Within ML-PBEsol+U, CsRb3Ca4Fe2Nb6O24 in R3m (remark: without LO-TO splitting) is found to have an ω_max(Γ) of 857 cm^-1.
Within ML-HSEsol, zinc mercury selenide (ZnHgSe2) in Pmn21 (remark: without LO-TO splitting) is found to have an ω_max(Γ) of 222 cm^-1.